formula; space group; system; theory; impurity solution energy relative to its pure element [eV]
Sb; R-3m; dilute Cu solute; ML-r2SCAN+rVV10; 1.14